According to ML-r2SCAN meta-GGA, GeP2Sr (No. 12) has a formation energy of -0.65 eV per atom.
At the ML-r2SCAN with HSE06's shift level, amorphous Zr0.69Ti0.23Pb0.08O1.041N0.586 (remark: a learned potential made the glass; this method failed a lab check) shows a predicted Tauc gap of 3.06 eV.
According to ML-r2SCAN with HSE06 band edges, N incorporated on the S sublattice in orthorhombic AgGaS2 (remark: further charges may be stable) has a transition level above valence band (0/-1) of 0.69 eV.
At the ML-r2SCAN+rVV10 level, the interface between AgMg(110) and Al-terminated Nb2AlC(0001) (211 MAX type) (remark: this method failed a lab check) shows a work of separation of 2.37 J/m².
At the ML-r2SCAN+rVV10 level, F3N2Pd (No. 38) shows a bulk modulus of 21.6 GPa.
At the ML-r2SCAN+rVV10 level, tetragonal CdSnAs2(100) with an orthorhombic Ag2SO4(011) overlayer (remark: this method failed a lab check) shows a work of separation of 0.90 J/m².
According to ML-r2SCAN+rVV10, cubic Co2MnSi(110) with a tetragonal MgAs4(100) overlayer (remark: this method failed a lab check) has a work of separation of 1.72 J/m².
At the ML-r2SCAN meta-GGA level, MgO5Zr2 (No. 14) shows a shear modulus of 77 GPa.
At the ML-r2SCAN+rVV10 level, amorphous 52.3La2O3·31.2Ta2O5·16.5TiO2 (remark: a learned potential made the glass) shows a formation energy of -3.53 eV/atom.
According to an ML model of the study of a defect (r2SCAN, against HSE06's band edges), a H interstitial defect in BaBiI3Sr2 (No. 123) (remark: further charges may be stable) has a defect's formation energy in mid-gap, under the growth that favours it of 1.16 eV.
According to ML-HSE06 hybrid DFT, N on S's site in AgZnGaS3 (Cm) (remark: further charges may be stable) has a transition level above valence band (0/-1) of 0.19 eV.
According to ML-r2SCAN+rVV10, amorphous Hf57Si28Pt15 oxide (remark: a learned potential made the glass) has a density of 7.18 g/cm³.